Machine-learning estimates for real and hypothetical materials.

Crystal & Symmetry & Case & Functional & Remark & Result \\
\hline
CuSc gate electrode on amorphous HfO2 & - & - & ML-r2SCAN & a learned potential made the glass; this method failed a lab check & effective work function 3.38 eV \\
monoclinic CrP3O9 & Cc & - & ML-HSE06, on the structure from r²SCAN+U & - & electronic permittivity 2.68 \\
hexagonal ordered TiMo1.5W1.5C4 & P6_3/mcm & - & ML-r2SCAN & - & shear modulus 219 GPa \\
Sc & P63/mmc & dilute Ba solute & ML-r2SCAN & - & heat of solution from its element 2.05 eV \\